Machine-learning estimates, not calculations

Crystal & Functional & Remark & Separation work [J/m2] \\
\hline
cubic HfW$_{2}$(110) on a cubic ErAuSn(110) substrate & surrogate r2SCAN+rVV10 & this method failed a lab check: work of separation & 3.37 \\